Note: every value here is a machine-learned estimate of the named method's result; none was calculated or measured. Some random noise has been added.

When interstitial Mn in the first coordination shell of the Si_Sb substitutional defect in zinc-blende GaSb is treated with estimated HSE06, the pairing energy (isolated neutral defects minus neutral pair, positive if bound) is about 1.3 eV.
We report the estimated HSE06 complex binding energy (sum of the two neutral formation energies minus that of the neutral pair) for a single Au interstitial directly beside Mg substituting for W in WS2 (P63/mmc) as about 1.4 eV.
Question: For Ca occupying one Zn site and Zn at an interstitial site side by side in zinc-blende ZnS (remark: all defects neutral), what is the binding energy in estimated HSE06? Answer: about 0.81 eV.
Going by estimated HSE06, the defect-pair binding energy (all species neutral, positive for attraction) for a vacant Mo site in the first coordination shell of a single Ti atom replacing Mo in bulk 2H-MoS2 should be 0.5 eV.
Going by estimated HSE06, the binding energy (neutral pair relative to its separate neutral parts, positive if bound) for a complex of interstitial W and the Ru_Ge substitutional defect at nearest-neighbour separation in quartz-type GeO2 should be 5.47 eV.
Here the pairwise binding energy for the nearest-neighbour pair of an extra Zn atom between lattice sites and interstitial Li in LaAlO3 (remark: all defects neutral) is given by estimated HSE06 as about 0.82 eV.
Going by estimated HSE06, the pair binding energy (neutral charge states, negative if unbound) for GaN with O on the N sublattice sitting right next to a single Cl interstitial should be about 3.3 eV.
Question: For a single O vacancy directly beside Y occupying one Sn site in SnO2, what is the pair dissociation energy (energy needed to split the neutral pair into isolated neutral defects) in estimated HSE06? Answer: 2.7 eV.
For the La monovacancy immediately neighbouring Ba occupying one Al site in LaAlO3 (R-3c), the estimated HSE06 pair stabilization energy (energy saved by combining two neutral defects into a neutral complex) is 3.88 eV.
